Output of a DFT surrogate for materials that may not exist (not simulated directly):

[ML-r²SCAN] (2 0 -1)-oriented C1 Ca5 F15 O3 Rb7 surface [C2/m]: estimated surface band gap = 3.72 eV
[ML-r²SCAN] BaAg2SnSe4 [I222], (013) surface: estimated surface band gap = 0.35 eV